A fitted model's guesses for real and hypothetical materials

[an ML model of a dielectric-dependent hybrid with spin–orbit coupling] interface of β-(Al₀.₇₅Ga₀.₂₅)₂O₃ with β-Lu₂Te₃ (substrate: β-AlIn₀.₂₅Ga₀.₇₅O₃(2̄01)) (remark: this method failed a lab check): electron barrier from the first layer into the second = -1.0 eV
[ML-r²SCAN+rVV10] Au₃Ca₄Sb(110) slab in Im3̄m: surface energy = 0.8 J/m2
[ML-r²SCAN with HSE06 band edges] Ag₂SrSiS₄ in I222, point defect Li_Sr (remark: further charges may be stable): transition level above valence band (0/-1) = 0.0 eV
[ML-r2SCAN] NbPt₂ deposited on GaSb(100): interface energy = 0.7 J/m²
[ML-r2SCAN] SnMnMg in P4/nmm (remark: without LO-TO splitting): highest zone-center phonon frequency = 235 cm-1
[ML-r2SCAN] Mn₃Rh₂Ta in P3m1: bulk modulus = 156 GPa
[ML-r2SCAN] Pr₂AsPO₈ in P2₁/c: mean electron effective mass = 1.1 m_e
[ML-r2SCAN] SrDySc2Ge2 in P4/nmm: shear modulus = 40 GPa
[ML-r²SCAN+rVV10 with HSE06 band edges] Pnma Cr3C2(001) on Fm-3m Rb2PbCl6(111) (remark: this method failed a lab check): electron barrier = -0.4 eV
[ML-r²SCAN+rVV10] 1L WSSe (S side down) on a Ru(0001) electrode: unrelaxed work of separation = 1.5 J/m²
[ML-r²SCAN with HSE06's shift] amorphous Ti82Zn12Sb6 oxide (remark: a learned potential made the glass; this method failed a lab check): predicted Tauc gap = 4.0 eV
[ML-r2SCAN] Th₂LaLiN₄ in Cmcm: hole mass = 1.3 m_e
[ML-r2SCAN] MgZn₄Ag₃Sr₂ in P1̄: formation energy = -0.2 eV/atom
[ML-r2SCAN] Cu₆Sn₂Ge₃(001) slab in Ibam: work function = 4.5 eV
[ML-PBE0] CaBa₁₅O₄F₂₄ in Cm: formation energy = -3.7 eV/atom
[ML-HSE06 with spin–orbit coupling] interface of InGaP (In content 93.75%) with GaPSb (Sb content 62.5%) (substrate: InP(001)) (remark: this method failed a lab check): electron barrier from the first layer into the second = 0.4 eV